Surrogate-model predictions

Calculations on LaTaO₄(001)/La₃TaO₇(001) with ML-predicted r²SCAN+rVV10 yield a work per unit area to separate the interface into two free surfaces of 1.83 J/m². Calculations on HoS(100)/HfH₂(101) with ML-predicted r²SCAN+rVV10 yield a work per unit area to separate the interface into two free surfaces of 1.36 J/m². Calculations on Ibam V6Si5(010) on P41212 SiO2(001) with ML-predicted r²SCAN+rVV10 (remark: this method failed a lab check: work of separation) yield a work per unit area to separate the interface into two free surfaces of 2.31 J/m². With ML-predicted r²SCAN+rVV10, we obtain for Al(110)/BaCu₄S₃(010) (remark: this method failed a lab check: work of separation) a work per unit area to separate the interface into two free surfaces of 0.69 J/m². With ML-predicted r²SCAN+rVV10, we obtain for Pd₂Si(10-10)/SrSiO₃(10-1) (remark: this method failed a lab check: work of separation) a work per unit area to separate the interface into two free surfaces of 0.96 J/m². With ML-predicted r²SCAN+rVV10, we obtain for Nb₃Pt(111)/PdTe(0001) a work per unit area to separate the interface into two free surfaces of 3.8 J/m². Calculations on Nb(110)/MnGa(001) with ML-predicted r²SCAN+rVV10 yield a work per unit area to separate the interface into two free surfaces of 4.36 J/m². With ML-predicted r²SCAN+rVV10, we obtain for ZrS(001)/Ca₂Nb₂O₇(110) (remark: this method failed a lab check: work of separation) a work per unit area to separate the interface into two free surfaces of 0.83 J/m². With ML-predicted r²SCAN+rVV10, we obtain for Mo₂C(101)/Co₂Si(100) a work per unit area to separate the interface into two free surfaces of 5.36 J/m². With ML-predicted r²SCAN+rVV10, we obtain for Y₆WO₁₂(10-11)/LiBr(110) a work per unit area to separate the interface into two free surfaces of 0.89 J/m². With ML-predicted r²SCAN+rVV10, we obtain for Nb₂AlC(0001)/SrZnF₄(101) (remark: this method failed a lab check: work of separation) a work per unit area to separate the interface into two free surfaces of 1.97 J/m². Calculations on Cc Cu2SiS3(010) on P63/mmc GaS(0001) with ML-predicted r²SCAN+rVV10 yield a work per unit area to separate the interface into two free surfaces of 0.21 J/m². Calculations on Pnma SrCaSi(100) on P42/mnm MgTa2O6(100) with ML-predicted r²SCAN+rVV10 yield a work per unit area to separate the interface into two free surfaces of 1.12 J/m². With ML-predicted r²SCAN+rVV10, we obtain for MgMoN₂(10-12)/PbZrO₃(001) a work per unit area to separate the interface into two free surfaces of 2.06 J/m². Calculations on Pm-3m ThRh3(100) on I41/amd Mo2N(001) with ML-predicted r²SCAN+rVV10 yield a work per unit area to separate the interface into two free surfaces of 4.57 J/m². Calculations on PrMg(100)/KF(100) with ML-predicted r²SCAN+rVV10 (remark: this method failed a lab check: work of separation) yield a work per unit area to separate the interface into two free surfaces of 0.7 J/m².